Estimated by a model fitted to DFT

crystal & system & method & remark & energy of the +4/+2 transition above the valence band top [eV] \\
\hline
ferroelectric orthorhombic HfO2 & Se occupying one O site immediately neighbouring a vacancy on the Hf sublattice & ML-predicted HSE06 & shallow levels aren't counted & 1.53 \\